Estimated by a model fitted to DFT

Within ML-predicted HSE06, the Ga(Si)-Ga(Si) complex in zircon-type HfSiO4 is found to have a binding energy Eb (isolated defects minus complex) for Ga(Si)^0 + Ga(Si)^+1 -> (Ga(Si)–Ga(Si))^+1 of 0.66 eV.
Diffusion of interstitial Cr in cuprite Cu2O (q = +1) was studied in ML-r2SCAN, where its migration barrier equals 0.46 eV.
Within ML-estimated HSE06, the Sr(Hf)-W(Hf) complex in ordered Hf0.5Zr0.5O2 in Pc (ordered alloy structure) (remark: shallow levels aren't counted) is found to have a trap level Et − Ev (-3/-2) of 5 eV.
Within ML-HSE06, the Cr(i)-Li(i) complex in baddeleyite-type HfO2 (remark: shallow levels aren't counted) is found to have a trap depth Ec − Et (+1/+2) of 2.25 eV.
Within surrogate HSE06, the C(O)-Sc(Si) complex in alpha-quartz SiO2 in P3221 is found to have a binding energy Eb (isolated defects minus complex) for neutral pair from neutral constituents of 2.56 eV.
Diffusion of interstitial Co in α-quartz GeO2 (q = 0) was studied in ML-predicted r2SCAN, where its migration barrier equals 0.36 eV.
Within ML-predicted HSE06, Cl on Si's site next to Pd on Si's site in diamond cubic Si in Fd-3m (remark: shallow levels aren't counted) is found to have a trap level Et − Ev (0/+1) of 0.85 eV.
Sc migration by the interstitial mechanism in ZnO in P63mc (wurtzite, charge +3) was studied in ML-predicted r2SCAN, where its migration barrier equals 1.2 eV.
The Be(Si)-K(Si) complex in beta-SiC was studied in surrogate HSE06 (remark: shallow levels aren't counted), where its trap level Et − Ev (-2/-1) equals 1.48 eV.
V(N)-mediated K(N) diffusion in rock-salt TiN was studied in ML-r2SCAN, where its migration barrier equals 3.44 eV.
The Cd(Ga)-Hf(Ga) complex in wurtzite GaN in P63mc was studied in surrogate HSE06, where its binding energy Eb (isolated defects minus complex) for EF at midgap equals 0.56 eV.
The F(As)-Sc(Ga) complex in ZB GaAs was studied in ML-HSE06, where its binding energy Eb (isolated defects minus complex) for F(As)^-2 + Sc(Ga)^0 -> (F(As)–Sc(Ga))^-2 equals 0.99 eV.
Within estimated HSE06, Te on O's site next to a vacancy of Mg in MgO in Fm-3m is found to have a binding energy Eb (isolated defects minus complex) for Te(O)^+3 + V(Mg)^+1 -> (Te(O)–V(Mg))^+4 of 6.16 eV.
The B(Si)-La(Si) complex in β-Si3N4 was studied in ML-estimated HSE06 (remark: shallow levels aren't counted), where its trap level Et − Ev (0/+1) equals 0.41 eV.
Ti on Zn's site next to a vacancy of Zn in zinc-blende ZnSe in F-43m was studied in ML-HSE06 (remark: shallow levels aren't counted), where its trap level Et − Ev (-1/0) equals 1.69 eV.
Within ML-predicted HSE06, the V(C)-Na(i) complex in C in Fd-3m is found to have a binding energy Eb (isolated defects minus complex) for neutral pair from neutral constituents of 7.33 eV.